compound; space group; functional; remark; highest-frequency Γ mode without LO–TO splitting [cm^-1]
BiAsO3; Pc; ML-DFT-r2SCAN; without LO-TO splitting; 741
trigonal Li3LuAs2; #164; ML-DFT-r2SCAN; without LO-TO splitting; 418